Estimates for ideal, clean interfaces

[surrogate r2SCAN+rVV10] Fm-3m Rh2P(110) on P63/m Nb3S4(10-10): work of separation per unit area = 1.9 J m-2
[surrogate r2SCAN+rVV10] orthorhombic BaH2 (001)/tetragonal Ba2ZnN2 (101) stack: work of separation per unit area = 1.19 J m-2
[surrogate r2SCAN+rVV10] tetragonal BaO2 (001)/cubic CoCr2O4 (100) stack: work of separation per unit area = 0.85 J m-2
[surrogate r2SCAN+rVV10] rhombohedral Ti2O3 (01-12)/fcc Au (100) stack: work of separation per unit area = 1.73 J m-2
[surrogate r2SCAN+rVV10] orthorhombic Ca2Si (001)/cubic CaS (100) stack: work of separation per unit area = 0.73 J m-2
[surrogate r2SCAN+rVV10] Fm-3m Co2MnSi(110) on P63/mmc Nb2AlC(10-10): work of separation per unit area = 2.66 J m-2
[surrogate r2SCAN+rVV10] orthorhombic Nb2C (100)/cubic BaS (100) stack (remark: this method failed a lab check: work of separation): work of separation per unit area = 1.25 J m-2
[surrogate r2SCAN+rVV10] tetragonal Sn (110)/anti-ThCr2Si2-type Gd2BiO2 (101) stack: work of separation per unit area = 0.79 J m-2
[surrogate r2SCAN+rVV10] cubic HfC (100)/fcc Rh (100) stack: work of separation per unit area = 3.86 J m-2
[surrogate r2SCAN+rVV10] orthorhombic FeAl6 (001)/orthorhombic YGe3 (010) stack: work of separation per unit area = 2.23 J m-2
[surrogate r2SCAN+rVV10] I41md TaAs(101) on P4/mmm CoPt(101): work of separation per unit area = 3.21 J m-2
[surrogate r2SCAN+rVV10] R-3m HgIn(01-12) on I41/amd SrCu2O2(100) (remark: this method failed a lab check: work of separation): work of separation per unit area = 1.03 J m-2
[surrogate r2SCAN+rVV10] P63/mmc Tc(0001) on P-31m SrSb2O6(11-20) (remark: this method failed a lab check: work of separation): work of separation per unit area = 2.81 J m-2
[surrogate r2SCAN+rVV10] C15 LuIr2 (110)/orthorhombic NbB (001) stack: work of separation per unit area = 4.74 J m-2
[surrogate r2SCAN+rVV10] cubic SrZrO3 (100)/tetragonal BiOF (001) stack: work of separation per unit area = 0.89 J m-2
[surrogate r2SCAN+rVV10] Sn (100) bonded to Y2Si2O7 (111) (remark: this method failed a lab check: a work of adhesion's change between two substrates): interface separation energy = 0.54 J m-2
[surrogate r2SCAN+rVV10] P4/nmm AgLaOS(001) on R-3m Ba3As2O8(0001): work of separation per unit area = 0.77 J m-2
[surrogate r2SCAN+rVV10] tetragonal BaTiO3 (100)/sulvanite-type Cu3VSe4 (100) stack: work of separation per unit area = 0.99 J m-2
[surrogate r2SCAN+rVV10] Pmmn CrSBr(001) on Fm-3m Cs2SnCl6(110): work of separation per unit area = 0.14 J m-2
[surrogate r2SCAN+rVV10] pyrite-type PdSb2 (100)/tetragonal Ca4As2O (001) stack (remark: this method failed a lab check: work of separation): work of separation per unit area = 1.05 J m-2
[surrogate r2SCAN+rVV10] orthorhombic PdGe (011)/orthorhombic InS (010) stack (remark: this method failed a lab check: work of separation): work of separation per unit area = 1.05 J m-2
[surrogate r2SCAN+rVV10] monoclinic Sr2Ru3O10 (10-1)/tetragonal CuAu (001) stack: work of separation per unit area = 2.49 J m-2
[surrogate r2SCAN+rVV10] cubic PdCu3 (110)/cubic Pd16S7 (110) stack: work of separation per unit area = 3.17 J m-2
[surrogate r2SCAN+rVV10] Sn(100) on TiAl-ended Ti3AlC(001) (antiperovskite structure) (remark: this method has passed no lab check, and failed one on pairs that react): interface separation energy = 2.12 J m-2